ML-r²SCAN+rVV10 with HSE06 band edges predicts that a WSi2(110) contact to 1L-MoTe2 (remark: this method failed a lab check) has an n-type Schottky barrier of 0.55 eV. ML-r²SCAN+U gives the thallium actinium plutonium oxide Tl2AcPu3O12 (No. 166) a ΔHf of -2.46 eV atom⁻¹. ML-r2SCAN predicts that zinc-blende InN (331) has an ionization potential of 5.16 eV. ML-r2SCAN predicts that the (10-10) face of samarium bismuth nitride Sm2BiN (No. 194) has a surface energy σ of 0.75 J/m². ML-r²SCAN+rVV10 with HSE06 band edges predicts that LiTaO3(11−20) with an Ag(001) overlayer has an n-type Schottky barrier of 1.14 eV. ML-r2SCAN gives the (210) surface of SrCu2O2 (Pnma) an ionization potential of 3.90 eV. ML-r2SCAN predicts that Sb5 Si3 Zr4 (No. 111) has a bulk modulus B0 of 107 GPa. ML-r2SCAN gives the yttrium scandium indium selenide YScIn2Se6 (No. 146) a static k value of 21.7. ML-r²SCAN, quasi-harmonic to first order predicts that intermetallic Li12Nb2Ga6Mo (No. 1) has an average linear CTE at 300 K (r2SCAN) of 23.6 ×10⁻⁶ K⁻¹. ML-r²SCAN+rVV10 predicts that two-layer TaTeSe (remark: this method failed a lab check) has an interlayer separation energy of 0.376 J/m². ML-PBEsol predicts that intermetallic CaLa2Ni (010) (No. 63) has a WF of 2.69 eV. an ML model of a dielectric-dependent hybrid + SOC predicts that the LaAlO3/SrHfxGe1−xO3 (x = 0.25) heterojunction, pseudomorphic on SrTiO3(001) (remark: this method failed a lab check) has a valence band offset of LaAlO3 with respect to SrHf0.25Ge0.75O3 of 0.09 eV.